compound; functional; remark; formation energy per atom (E_form) [eV per atom]
a-HfO2–Ga2O3–Al2O3–In2O3 (69.3 mol% HfO2, 17 mol% Ga2O3, 7.2 mol% Al2O3, 6.5 mol% In2O3); ML-r²SCAN+rVV10; a learned potential made the glass; -3.08
a-Fe59Ge15As5S21 (at.%); ML-r²SCAN+rVV10; a learned potential made the glass; -0.06
a-Al2O3–Ga2O3–ZnO–MgO (35.5 mol% Al2O3, 25.8 mol% Ga2O3, 24.2 mol% ZnO, 14.5 mol% MgO); ML-r²SCAN+rVV10; a learned potential made the glass; -2.56
a-SiO2–Al2O3–La2O3–HfO2 (67.1 mol% SiO2, 20.6 mol% Al2O3, 8.4 mol% La2O3, 3.9 mol% HfO2); ML-r²SCAN+rVV10; a learned potential made the glass; -3.18
a-Sb21Te72Se7 (at.%); ML-r²SCAN+rVV10; a learned potential made the glass; 0.04
a-Co14Te22S64 (at.%); ML-r²SCAN+rVV10; a learned potential made the glass; -0.04
amorphous Al81Hf14Si5 oxynitride with 50% N; ML-r²SCAN+rVV10; a learned potential made the glass; -2.28
a-Al2O3–Nb2O5 (85 mol% Al2O3, 15 mol% Nb2O5); ML-r²SCAN+rVV10; a learned potential made the glass; -3.16
a-SiO2–P2O5–ZrO2 (79.3 mol% SiO2, 14.9 mol% P2O5, 5.7 mol% ZrO2); ML-r²SCAN+rVV10; a learned potential made the glass; -2.81
amorphous Se43Y37Sc20 oxynitride with 30% N; ML-r²SCAN+rVV10; a learned potential made the glass; -2.32
a-La0.56Al0.32Zr0.12O0.55N0.67; ML-r²SCAN+rVV10; a learned potential made the glass; -2.37
a-Ag28Se59S13 (at.%); ML-r²SCAN+rVV10; a learned potential made the glass; 0.05